Ce16H38Cl2CuN6O8 (space group P-1) / ML-HSE06 / predicted smallest direct gap 1.71 eV